Estimated by a model fitted to DFT

| Formula | Case | Theory | Remark | Result |
|---|---|---|---|---|
| 4H-SiC | interstitial Cr adjacent to the F-on-Si substitution | ML-predicted HSE06 | shallow levels aren't counted | E(0/-1) − E_VBM 2.08 eV |
| monoclinic ZrO2 | La on Zr's site next to interstitial Li | ML-estimated HSE06 | - | binding energy with the Fermi level at mid-gap 0.34 eV |
| monoclinic HfO2 | Ag on Hf's site next to interstitial Co | ML-estimated HSE06 | shallow levels aren't counted | -1/-2 level relative to the VBM 3.65 eV |